According to ML-r2SCAN with HSE06 band edges, AlGaN2(0001) contacted by TaMoN (remark: this method failed a lab check) has an electron injection barrier of 1.39 eV.
At the ML-r2SCAN+rVV10 level, Ge5P6Se5 [Pm] shows a formation energy from the elements of -0.11 eV/atom.
According to ML-r2SCAN+rVV10, Ca2PoI2 [P-3m1] has a formation energy from the elements of -1.76 eV/atom.
At the ML-r2SCAN+rVV10 level, glassy Bi–W–O (18.9 at.% Bi, 13.2 at.% W and 67.9 at.% O) (remark: a learned potential made the glass) shows a ΔE_f of -1.86 eV/atom.
At the ML-r2SCAN meta-GGA level, TlBi12O20 [I23] shows an estimated bandgap of 0.00 eV.
At the ML-r2SCAN meta-GGA level, one palladium and one scandium atom with their lattice sites swapped in ScPdAg [Cmcm] (charge: 0) shows a swap energy ΔE_swap for two nearby atoms of 1.76 eV.
At the ML-PBEsol with spin–orbit coupling level, In5Ga5B2Sb3N3 [P63/mcm] shows an electrical resistivity at 300 K of 41.5 μΩ-cm.
At the ML model of a dielectric-dependent hybrid with spin–orbit coupling level, the β-Al0.25In0.5Ga1.25O3/β-(AlxIn1−x)2O3 (x = 0.75) heterojunction, (−201) orientation, at the in-plane lattice constant of β-Al1.25Ga0.75O3 (remark: this method failed a lab check) shows an E_v(β-Al0.25In0.5Ga1.25O3) - E_v(β-Al1.5In0.5O3) of 0.44 eV.
According to ML-r2SCAN meta-GGA, Ag3Te2RuO10 [C2] has a bulk elastic modulus of 99 GPa.
According to ML-r2SCAN+rVV10, glassy SiC0.085N0.61 (2.467 g/cc) (remark: a learned potential made the glass) has an E of 164 GPa.
According to ML-RPBE, a (21-31) slab of Cr3S8 [R-3] has a N adsorption energy (RPBE) of 0.99 eV.
At the ML-r2SCAN meta-GGA level, Cs3WCl2F6 [C2/m] (at 300 K) shows a κ_L (isotopically pure) of 0.56 W/m-K.
According to ML-r2SCAN meta-GGA, LiBa2Pd [P63/mmc] has a modulus of elasticity in shear of 5.4 GPa.
According to ML-r2SCAN+rVV10, glassy Te–Hf–Ga–O (22.9 at.% Te, 5.8 at.% Hf, 5.5 at.% Ga and 65.8 at.% O) (remark: a learned potential made the glass) has a gravimetric density of 5.91 g/cm^3.
According to ML-r2SCAN meta-GGA, a (111) slab of La2IrB2 [Pnnm] has a surface energy per unit area of 1.03 J/m2.
At the ML-r2SCAN+rVV10 level, Zr3Ag5 [Cmcm] shows an estimated bandgap of 0.00 eV.